Estimates only: a machine-learned model predicted what each named method would give, and no value below is a calculation or measurement. Some random noise has been added.

The estimated HSE06 value of the neutral-state binding energy for a single Si atom replacing Al with the Cr interstitial as its nearest neighbour in LaAlO3 is 0.02 eV.
Estimated HSE06 predicts the pairing energy (isolated neutral defects minus neutral pair, positive if bound) for substitutional Sc on the C site with the H_i defect as its nearest neighbour in diamond to be 5.0 eV.
With estimated HSE06, the defect binding energy (pair and separate parts all uncharged, positive means bound) for the Ge_Al substitutional defect in the first coordination shell of the Li-on-Al substitution in LaAlO3 (R-3c) is 4.75 eV.
For a defect pair in Hf0.5Zr0.5O2 in hafnia's polar orthorhombic form, with Hf and Zr in alternate (001) planes with Co on the Zr sublattice next to one C atom in an interstitial position, the binding energy (energy released when two neutral defects form a neutral pair) expected from estimated HSE06 is 3.81 eV.
For a system consisting of the 1NN complex of one Pd atom in an interstitial position with an interstitial Cr atom in Ga2O3, the estimated HSE06 association energy (energy released on pairing, with all species neutral) is 1.19 eV.
If you need the pair binding energy (energy of the isolated neutral defects minus that of the neutral pair) for the nearest-neighbour configuration of the Mn interstitial and F occupying one N site in bulk hexagonal BN, estimated HSE06 gives 3.2 eV.
